Estimated by a model fitted to DFT

With ML-r2SCAN+rVV10, we obtain for Fd-3m LaNi2(110) on P6/mmm TaB2(0001) a work of separation of 4.29 J/m².
With ML-r2SCAN+rVV10, we obtain for Co(0001) on SnO₂(101) (rutile type) (remark: this method failed a lab check: a work of adhesion's change between two substrates) a work of separation of 2.33 J/m².
Calculations on P4/mmm TaRu(101) on P63/mmc Ti(0001) with ML-r2SCAN+rVV10 yield a work of separation of 4.68 J/m².
Calculations on Al₃Sc(111) on TiO₂(110) (rutile structure) with ML-r2SCAN+rVV10 (remark: this method failed a lab check: a work of adhesion's change between two substrates) yield a work of separation of 1.83 J/m².